Estimated by a model fitted to DFT

[ML-r2SCAN+rVV10] Hf(0001) on HfSi2(101) (C49 structure) (remark: this method has passed no lab check, and failed one on pairs that react): W_sep = 3.84 J/m2